Estimates, from a fitted model

# ML-estimated band gap energy [electron-volts]
P0.2O0.8: 5.13
NaDy(Te<sub>2</sub>O<sub>5</sub>)<sub>2</sub>: 3.84
Be2SmInTe5: 1.02
K<sub>6</sub>ZnTe<sub>4</sub>: 2.72
C<sub>4</sub>Co<sub>0.9</sub>Fe<sub>0.1</sub>NaO<sub>4</sub>: 3.27
Co<sub>2</sub>S<sub>2.91</sub>W<sub>0.09</sub>O<sub>12</sub>: 2.64
Na<sub>2</sub>Mg<sub>3</sub>W<sub>4</sub>O<sub>12</sub>: 1.20
Mg<sub>0.04</sub>SeZn<sub>0.96</sub>: 2.73